A fitted model's guesses for possibly hypothetical materials (not calculations)

Calculations on amorphous Fe51Co25W17Nb7 with ML-r2SCAN (remark: a learned potential made the glass; the modulus is about 15% above a fully relaxed glass's) yield a Young's modulus of 163 GPa.

With ML-r2SCAN+U, we obtain for the (110) surface of CaCuAs2O7 in P21/c an ionization energy of 7.2 eV.

Calculations on La6NiCuIr2 in R3, No. 146 with ML-r2SCAN yield a plasma frequency of 2.2 eV.

Calculations on InSnBSe5 in R3 (at 300 K) with ML-r2SCAN+rVV10 yield an isotopically pure lattice thermal conductivity of 1.7 W/(m K).

Calculations on the (01-18) surface plane of Sc2TaV3 in R-3m, No. 166 with ML-r2SCAN yield a surface energy of 1.8 J/m2.

Calculations on trigonal AlPO4 (0001) covered by cubic TiPtSn (110), coincidence cell 2 with ML-r2SCAN+rVV10 with HSE06 band edges yield a valence offset (film less substrate) of 4.4 eV.

Calculations on SrLa3In2 in Pmm2, No. 25 with ML-r2SCAN yield a plasma frequency of 1.9 eV.

With ML-r2SCAN+rVV10 with HSE06 band edges, we obtain for the As_Se defect in Mg3TeSe2 in Cc, No. 9 (Δμ at the growth limit of lowest defect ΔHf) (remark: further charges may be stable) a formation energy with Fermi level in mid gap of 0.8 eV.